# Learned estimates of DFT results (not calculations)

We ran ML-r2SCAN+rVV10 on V(110) (Im-3m) covered by PdCoO<sub>2</sub>(01-12) (R-3m) (remark: this method failed a lab check) and found that its separation work is 4.49 J/m². When the Al(111) (Fm-3m)/Na<sub>4</sub>OI<sub>2</sub>(001) (I4/mmm) contact is calculated with ML-r2SCAN+rVV10 with HSE06 band edges (remark: this method failed a lab check), the Schottky barrier height for electrons is 1.96 eV. When Al35N36H3 (space group P3m1) is calculated with ML-r²SCAN, the r2SCAN-BTE orientationally averaged lattice thermal conductivity at 300 K in the isotopically pure limit is 110 W/(m K). When P63/m Si3N4(10-10) on I41/a CaWO4(001) is calculated with ML-r2SCAN+rVV10 (remark: this method failed a lab check), the separation work is 1.77 J/m². We ran ML-r²SCAN on LaPb3 on AlSb(110) and found that its interfacial energy is 0.13 J/m². We ran ML-r²SCAN on triclinic K<sub>10</sub>Ge(PO<sub>4</sub>)<sub>4</sub> (space group No. 1) and found that its hole mass is 17.6 m0. When orthorhombic BaSrMg<sub>2</sub>O<sub>4</sub> (space group No. 38) is calculated with ML-r²SCAN, the hole mass is 2.16 m0. When Ta7Pt (space group F4132) is calculated with ML-r²SCAN, the predicted band gap is 0.00 eV.